Estimates from a network trained on simulations for real and hypothetical materials.

ML-DD-r2SCANH with spin-orbit coupling predicts that ZnZrO3 (R-3) has an estimated band gap of 6.50 eV.

ML-GGA-PBEsol gives Ag3 O4 Rb10 (Cmmm) a phonon-limited resistivity at 300 K of 51 μΩ cm.

ML-r2SCAN+U and HSE06 gives ordered inverse spinel Mg₂MnO₄ a static permittivity of 9.2.

ML-r²SCAN predicts that a-Si–Lu–O–N (29.6 at.% Si, 14.6 at.% Lu, 5.6 at.% O and 50.3 at.% N) (remark: a learned potential made the glass) has a static dielectric constant of 12.2.

ML-r2SCAN+rVV10 gives the interface between CuZn (110) and B-terminated W₂B (001) (remark: this method failed a lab check) a work of separation of 3.15 J/m².

ML-r2SCAN+rVV10 with HSE06 band edges gives a Pm3̄m ScAl₃ (100)/F4̄3m GaAs (110) Schottky contact (remark: this method failed a lab check) an electron barrier of 0.66 eV.

ML-r2SCAN+rVV10 predicts that the interface between Ru (0001) and IrO₂ (101) (remark: this method failed a lab check) has a work of separation of 3.38 J/m².

ML-r²SCAN predicts that amorphous Si85La15 oxynitride with 28% N (remark: a learned potential made the glass) has an estimated gap with tail states of 3.42 eV.

ML-r²SCAN gives Mo2CoBe3 (Cmmm) a shear modulus of 110 GPa.

ML-r2SCAN+rVV10 gives AgRhTe4 (Cmcm) a shear modulus of 22.3 GPa.

ML-HSE06, on the structure from r2SCANh predicts that Ca2B2O5 (R32) has an electronic permittivity in HSE06 of 2.60.

ML-r2SCAN+rVV10 predicts that Hf3 Se2 Te1 (Cmm2) (remark: without LO-TO splitting) has a top optical phonon of 225 cm-1.

ML-r2SCAN+rVV10 gives S1 Te2 (P2₁) a bulk modulus of 18.0 GPa.

ML-r²SCAN predicts that a (0001)-oriented surface of Al1 La1 V1 (P6₃/mmc) has a surface energy of 1.17 J/m2.

ML-r2SCAN+rVV10 gives the P4₂/mnm Ti₂N (210)/Pa3̄ MgTe₂ (100) interface (remark: this method failed a lab check) a work of separation of 2.55 J/m².

ML-r²SCAN gives Au2 La6 S1 (P2₁/c) a shear modulus of 15.2 GPa.